Estimated by a model fitted to DFT

Crystal	Method	Work of interfacial separation [J/m^2]
Mo(110) covered by Nb<sub>4</sub>AlC<sub>3</sub>(0001)	estimated r2SCAN+rVV10	5.01
Pb(100) covered by hexagonal Co(10-11)	estimated r2SCAN+rVV10	2.12